Properties predicted by machine learning for known or invented materials (not simulated directly)

[ML-r²SCAN+rVV10] amorphous In2O3-SnO2-Ga2O3-ZnO (molar ratio 55.7:24.6:8.2:11.5) (remark: a learned potential made the glass): modulus of elasticity = 111 GPa
[ML-DFT-r2SCAN] CoSrGe in P4/nmm: mean linear CTE at 300 K = 15.2 ppm/K
[ML-HSE06 with spin–orbit coupling] junction between AlAs0.9375Sb0.0625 and In0.1875Al0.8125As0.0625P0.9375, pseudomorphic on In0.125Ga0.875As(110) (remark: this method failed a lab check): band offset VBM(AlAs0.9375Sb0.0625) − VBM(In0.1875Al0.8125As0.0625P0.9375) = 0.36 eV
[ML-r²SCAN+rVV10] PrNaGeSe3 in P21/c (remark: 4f levels left out): predicted VBM–CBM gap = 1.51 eV
[ML-GW (G0W0@r²SCAN)] BiHoSr2O6 in P21/c (remark: 4f levels left out): predicted VBM–CBM gap = 4.20 eV
[ML-r²SCAN+rVV10] WSr3O7 in C2: average electron effective mass = 3.3 m_0
[ML-r²SCAN+rVV10] indium monoxide in Pnnm, (110)-oriented surface: E_vac − E_VBM = 5.47 eV
[ML-DFT-r2SCAN] amorphous H41Si29Ca23O7 (2.348 g/cc) (remark: a learned potential made the glass): DC dielectric constant = 13.4
[ML-r²SCAN+rVV10] film of CuPd(110) on Y2O3(110) (remark: this method failed a lab check): work of separation = 1.39 J m-2
[ML-DFT-HSE06] AlGaSr2Se5 in Cmc21, fluorine replacing selenium (remark: further charges may be stable): charge-state transition level (0/+) referenced to the VBM = 2.22 eV
[ML-DFT-r2SCAN] RaGd2O4 in Pnma: low-frequency dielectric constant = 21.0
[ML-r²SCAN+rVV10] Re(0001) on BeO(10−10) (wurtzite structure) (remark: this method failed a lab check): work of separation = 0.88 J m-2
[ML-DFT-r2SCAN] La3ZrN4 in I-43m, (310) surface: work function φ = 1.98 eV
[ML-DFT-r2SCAN] PtZrP2 in P63/mmc, (20-21)-oriented surface: work function φ = 4.66 eV
[ML-r²SCAN+rVV10] amorphous Si0.76Y0.24O0.3N1.05 (remark: a learned potential made the glass): modulus of elasticity = 176 GPa
[ML-r²SCAN+U] ZnY2O4 in P21/c: hole effective mass = 3.5 m_0
[ML-r²SCAN and HSE06] RuOF3 in P212121: low-frequency dielectric constant = 10.5
[ML-DFT-r2SCAN] ZrSc4N5 in P31m: ΔE_f = -2.15 eV atom⁻¹
[ML-DFT-r2SCAN] Mg3B2N4 in P42/n, temperature: 300: average LTC at 300 K excluding isotope scattering, from r2SCAN Boltzmann transport calculations = 7.0 W/m-K
[an ML model of a dielectric-dependent hybrid with spin–orbit coupling] junction between SrTiO3 and Ba0.5Ca0.5Zr0.25Hf0.75O3, pseudomorphic on LaAl0.25Sc0.75O3(001) (remark: this method failed a lab check): band offset VBM(SrTiO3) − VBM(Ba0.5Ca0.5Zr0.25Hf0.75O3) = 0.83 eV
[ML-r²SCAN+rVV10 with HSE06 band edges] Ba2AgSb in Fm-3m, Ge on Sb's site (remark: further charges may be stable): charge-state transition level (−/0) referenced to the VBM = 0.00 eV
[ML-DFT-r2SCAN] Na2FeOsF10 in P-1, at 300 K: lattice thermal conductivity without isotope scattering = 0.98 W/m-K
[ML-DFT-r2SCAN] amorphous B0.42Si0.33Y0.25O1.52N0.1 (remark: a learned potential made the glass): DC dielectric constant = 7.5
[ML-DFT-PBEsol] VZn2B3Ir5Pt3 in Cmmm: predicted VBM–CBM gap = 0.00 eV
[ML-DFT-r2SCAN] Ba2MgV2O8 in P-1: bulk modulus = 66 GPa
[ML-r²SCAN+rVV10] amorphous GeO2-SiO2 (43 mol% SiO2, balance GeO2) (remark: a learned potential made the glass): formation energy E_f = -2.26 eV atom⁻¹
[ML-r²SCAN+rVV10 with HSE06 band edges] Hf5Si3(10-10)/ScNiBi(110) contact (remark: this method failed a lab check): electron barrier height = 0.26 eV
[ML-r²SCAN+rVV10] C16H14I2N2O2 in P-1: ΔE_f = -0.07 eV atom⁻¹
[ML-DFT-r2SCAN] Ir2FeTh in P4/mmm: shear modulus = 55 GPa
[ML-r²SCAN+rVV10] AlMgLa3Se7 in P63: low-frequency dielectric constant = 16.9
[ML-DFT-r2SCAN] Ag2TiTeO6 in R-3: hole effective mass = 3.2 m_0
[ML-r²SCAN with HSE06 band edges] Zr3Co on GaAs(001) (remark: this method failed a lab check): electron barrier height = 0.47 eV